ML estimates for real and hypothetical materials (not first-principles results).

Q: What does ML-DFT-r2SCAN give for Ru5Fe2VTi7Hf (Fm-3m, No. 225)?
A: The Young's modulus is 253 GPa.